Estimated by a model fitted to DFT

4H-SiC (space group P6_3mc, hexagonal), Mn-Sn pair (Mn_i–Sn_C) / surrogate HSE06 (remark: shallow levels aren't counted) / (3+/2+) level relative to the valence band maximum 0.44 eV
monoclinic ZrO2, Zn-Be pair (Zn_Zr–Be_Zr) / surrogate HSE06 / Eb (neutral pair from neutral constituents, positive if bound) 1.51 eV
MgO, P-Na pair (P_Mg–Na_Mg) / estimated HSE06 (remark: shallow levels aren't counted) / (2+/0) level relative to the valence band maximum 3.3 eV
HfSiO4 (space group I4_1/amd, tetragonal), Ti-S pair (Ti_Hf–S_O) / ML-estimated HSE06 / Eb (neutral pair from neutral constituents, positive if bound) 0.69 eV
bixbyite In2O3, Ti-Cl pair (Ti_In–Cl_O) / ML-HSE06 / Eb ((Cl_O-Ti_In)^2+ from Cl_O^+ + Ti_In^+, positive if bound) -0.38 eV
h-BN, Ga-C pair (Ga_B–C_N) / ML-estimated HSE06 / Eb ((C_N-Ga_B)^- from C_N^- + Ga_B^0, positive if bound) 0.2 eV
cubic Y2O3, Zr-Be pair (Zr_Y–Be_Y) / surrogate HSE06 (remark: shallow levels aren't counted) / acceptor ionization energy (0/-) 5.22 eV
tetragonal GeO2, Zn-Ca pair (Zn_Ge–Ca_Ge) / estimated HSE06 / Eb ((Ca_Ge-Zn_Ge)^- from Ca_Ge^0 + Zn_Ge^-, positive if bound) 1.19 eV
TiN, N-vacancy-assisted migration of N-site Ni / ML-predicted r2SCAN / migration barrier 3.47 eV
β-Si3N4, Y-C pair (Y_Si–C_N) / ML-predicted HSE06 / Eb ((C_N-Y_Si)^0 from C_N^+ + Y_Si^-, positive if bound) 0.92 eV
β-Ga2O3, K-C pair (K_i–C_i) / ML-HSE06 / Eb ((C_i-K_i)^3+ from C_i^2+ + K_i^+, positive if bound) -0.5 eV
rhombohedral AlLaO3 (space group R-3c, rhombohedral), Ni-Hf pair (Ni_i–Hf_Al) / surrogate HSE06 (remark: shallow levels aren't counted) / (3+/2+) level's depth below the conduction band minimum 3.26 eV
theta-Al2O3 (space group C2/m, monoclinic), S-Hf pair (S_O–Hf_Al) / estimated HSE06 / Eb (EF = Ev + Eg/2, positive if bound) -0.09 eV
GaN, Y-Hf pair (Y_Ga–Hf_Ga) / ML-estimated HSE06 / Eb (n-type limit, EF = Ec, positive if bound) 0.07 eV
zinc-blende SiGe, Sb-Ni pair (Sb_Si–Ni_Si), alloy in an ordered configuration / ML-HSE06 / Eb ((Ni_Si-Sb_Si)^0 from Ni_Si^- + Sb_Si^+, positive if bound) 0.29 eV
A-type La2O3, La-Be pair (La_i–Be_La) / surrogate HSE06 / Eb ((Be_La-La_i)^0 from Be_La^- + La_i^+, positive if bound) 1.9 eV
alpha-SnO (space group P4/nmm, tetragonal), Zr-Be pair (Zr_Sn–Be_Sn) / ML-HSE06 (remark: shallow levels aren't counted) / (0/-) level's depth below the conduction band minimum 0.08 eV
GaP, Se-Re pair (Se_P–Re_Ga) / ML-estimated HSE06 / Eb ((Re_Ga-Se_P)^+ from Re_Ga^0 + Se_P^+, positive if bound) 0.33 eV
diamond-cubic Ge (space group Fd-3m), Te on Ge's site next to Te on Ge's site / ML-estimated HSE06 / Eb (neutral pair from neutral constituents, positive if bound) -0.13 eV
cubic diamond (C), Ni-Ti pair (Ni_i–Ti_C) / ML-HSE06 (remark: shallow levels aren't counted) / (2+/+) level relative to the valence band maximum 0.4 eV
molybdenite (MoS2) (space group P6_3/mmc, hexagonal), vacancy-Li pair (Vac_S–Li_Mo) / ML-estimated HSE06 / Eb ((Li_Mo-Vac_S)^2- from Li_Mo^2- + Vac_S^0, positive if bound) 1.24 eV
AlN, W-B pair (W_Al–B_Al) / ML-HSE06 / Eb (neutral pair from neutral constituents, positive if bound) 0.34 eV
ZrHfO4 (space group Pc, monoclinic), S-B pair (S_O–B_Zr), alloy in an ordered configuration / surrogate HSE06 / Eb ((B_Zr-S_O)^3- from B_Zr^3- + S_O^0, positive if bound) 1.49 eV
SnO2 (space group P42/mnm), S migration by the vacancy mechanism, rutile, on O's site, paired with a vacancy of O, charge 0 / ML-estimated r2SCAN / migration barrier 2.99 eV
2H-WSe2, C-P pair (C_i–P_Se) / ML-estimated HSE06 (remark: shallow levels aren't counted) / donor ionization energy (+/0) 0.1 eV
monoclinic HfO2, O-La pair (O_i–La_Hf) / ML-estimated HSE06 / Eb ((La_Hf-O_i)^2+ from La_Hf^0 + O_i^2+, positive if bound) 0.96 eV
YOF (space group R-3m), P migration by the vacancy mechanism, rhombohedral, on Y's site, paired with a vacancy of Y, charge -1 / ML-estimated r2SCAN / migration barrier 3.25 eV
ZnSe, migration of the Co interstitial, neutral / estimated r2SCAN / migration barrier 0.3 eV
AlAs, Al-vacancy-assisted migration of Al-site La, -3 charge state / ML-estimated HSE06 / migration barrier 2.48 eV
wurtzite BeO (space group P63mc), B on Be's site next to interstitial Li / estimated HSE06 (remark: shallow levels aren't counted) / (2+/0) level relative to the valence band maximum 6.04 eV
sinoite (Si2N2O), Zn-P pair (Zn_Si–P_Si) / surrogate HSE06 / Eb (n-type limit, EF = Ec, positive if bound) -1.79 eV
Si, N-Cu pair (N_i–Cu_i) / ML-estimated HSE06 / Eb ((Cu_i-N_i)^+ from Cu_i^+ + N_i^0, positive if bound) 0.76 eV